| Formula | Theory | Remark | Formation energy [eV/atom] |
|---|---|---|---|
| W0.33La0.27Si0.23Ba0.17O2.02 glass | ML-r2SCAN+rVV10 | a learned potential made the glass | -3.00 |
| S0.47La0.28Te0.25 glass | ML-r2SCAN+rVV10 | a learned potential made the glass | -1.30 |
| hafnium scandium oxynitride glass (Hf0.66Sc0.34O0.732N0.732) | ML-r2SCAN+rVV10 | a learned potential made the glass | -2.73 |
| Te0.61Ga0.16Al0.14As0.09 glass | ML-r2SCAN+rVV10 | a learned potential made the glass | -0.21 |
| amorphous C73H14Si9O4 at 3.112 g/cm³ | ML-r2SCAN+rVV10 | a learned potential made the glass | 0.37 |
| amorphous Fe69P22Si9 | ML-r2SCAN meta-GGA | a learned potential made the glass | -0.16 |
| Zn0.77Ta0.15Si0.08O1.3 glass | ML-r2SCAN+rVV10 | a learned potential made the glass | -2.06 |
| amorphous Zr58Se42 oxide | ML-r2SCAN+rVV10 | a learned potential made the glass | -2.58 |
| Te0.57Se0.29Mg0.14 glass | ML-r2SCAN+rVV10 | a learned potential made the glass | -0.17 |
| Te0.68Ag0.16Se0.16 glass | ML-r2SCAN+rVV10 | a learned potential made the glass | 0.08 |
| amorphous As15Si12Te51S22 | ML-r2SCAN+rVV10 | a learned potential made the glass | -0.10 |
| Zr0.55Bi0.36Ti0.09O1.82 glass | ML-r2SCAN+rVV10 | a learned potential made the glass | -2.87 |
| germanium silicon oxynitride glass (Ge0.53Si0.47O1.479N0.347) | ML-r2SCAN+rVV10 | a learned potential made the glass | -1.95 |
| Hf0.42La0.31Si0.27O1.85 glass | ML-r2SCAN+rVV10 | a learned potential made the glass | -3.56 |
| amorphous Te66Sn23Zr8Al3 oxide | ML-r2SCAN+rVV10 | a learned potential made the glass | -1.51 |
| boron-nitrogen-hydrogen glass (55 at.% B, 10 at.% N and 35 at.% H, 2.498 g/cc) | ML-r2SCAN+rVV10 | a learned potential made the glass | 0.02 |
| Si0.86Hf0.14Ox glass | ML-r2SCAN+rVV10 | a learned potential made the glass | -3.05 |
| Cu0.53Te0.24Ge0.23 glass | ML-r2SCAN+rVV10 | a learned potential made the glass | 0.12 |
| Hf0.48Ba0.43Ti0.09O1.57 glass | ML-r2SCAN+rVV10 | a learned potential made the glass | -3.51 |
| Sc0.46Sn0.31Zn0.23O1.54 glass | ML-r2SCAN+rVV10 | a learned potential made the glass | -2.64 |
| Ca0.32Ge0.25Co0.23Ti0.2 glass | ML-r2SCAN meta-GGA | a learned potential made the glass | -0.18 |
| Fe0.45Zr0.25W0.21Mo0.09 glass | ML-r2SCAN meta-GGA | a learned potential made the glass | 0.22 |
| Fe0.74Zn0.14Si0.12 glass | ML-r2SCAN meta-GGA | a learned potential made the glass | 0.02 |
| Ti0.64Sn0.14Ge0.11In0.11O1.94 glass | ML-r2SCAN+rVV10 | a learned potential made the glass | -2.79 |